AgBSe$_{2}$ (space group C2, #5)
functional: ML-HSE06, on the structure from r2SCAN+rVV10
high-frequency dielectric constant (HSE06): 6.9

Sr3LuCrO6 (space group R-3c)
functional: ML-HSE06
ε$_{inf}$: 3.8

manganese zirconium fluoride MnZrF$_{6}$ (space group Fm$\bar{3}$m, #225)
functional: ML-r2SCAN+U and HSE06
ε$_{inf}$: 2.0

Cu$_{2}$GeS$_{3}$ (space group Cmc2$_{1}$, #36)
functional: ML-r2SCAN
ion-clamped dielectric constant (r²SCAN): 10

cesium calcium vanadium oxide Cs$_{2}$CaV$_{4}$O$_{12}$ (space group P4/mmm, #123)
functional: ML-r2SCAN
ε$_{inf}$: 3.2

Fe$_{3}$CrWO$_{6}$S$_{3}$ (space group P6$_{3}$/m, #176)
functional: ML-r2SCAN and HSE06
ε$_{inf}$: 5.9

Ba3Sr3Al2Bi2O12 (space group P3)
functional: ML-HSE06
ε$_{inf}$: 3.7

ScInSeS (space group R3m)
functional: ML-HSE06
ε$_{inf}$: 9

PbP$_{2}$O$_{6}$F$_{2}$ (space group P$\bar{3}$, #147)
functional: ML-r2SCAN and r2SCAN+rVV10
ε$_{inf}$: 2.8

rubidium holmium fluoride RbHoF$_{4}$ (space group Pbcm, #57)
functional: ML-HSE06
ε$_{inf}$: 2.1

KLiMnH9 (space group Pnma)
functional: ML-HSE06
ε$_{inf}$: 2.9

Sr$_{6}$InCr(BO$_{3}$)$_{6}$ (space group R$\bar{3}$, #148)
functional: ML-r2SCAN+U and HSE06
ε$_{inf}$: 3.1

ScUO3 (space group Pm-3m)
functional: ML-r2SCAN+U and HSE06
ε$_{inf}$: 6.0

Ba$_{3}$CuRuGaO$_{9}$ (space group P6$_{3}$mc, #186)
functional: ML-r2SCAN and HSE06
ε$_{inf}$: 5.9

BaHf$_{4}$(PO$_{4}$)$_{6}$ (space group R$\bar{3}$, #148)
functional: ML-HSE06
ε$_{inf}$: 2.7

BeGeAsP (space group Cc, #9)
functional: ML-r2SCAN
ε$_{inf}$: 10